# Estimates from a network trained on simulations (not simulated directly)

crystal, method, n-type Schottky barrier height [eV]
Hf-terminated SrHfO3(010) with an Au(001) overlayer, ML-r2SCAN+rVV10 with HSE06 band edges, 3.12
Ir(001) on KCl(001) (rock salt structure), ML-r2SCAN+rVV10 with HSE06 band edges, 3.19
ZnO(11−20) with a Na(110) overlayer, ML-r2SCAN+rVV10 with HSE06 band edges, -0.41
Al2SiO5(101) with a CoAl(110) overlayer, ML-r2SCAN+rVV10 with HSE06 band edges, 2.82
LiGaO2(010) with an Au(001) overlayer, ML-r2SCAN+rVV10 with HSE06 band edges, 2.20
Sr-terminated SrZrO3(010) with a Sb(0001) overlayer, ML-r2SCAN+rVV10 with HSE06 band edges, 3.30
Ta(110) on CeO2(111) (fluorite structure), ML-r2SCAN+rVV10 with HSE06 band edges, 0.65
Si2N2O(010) with a Cr(110) overlayer, ML-r2SCAN+rVV10 with HSE06 band edges, 3.78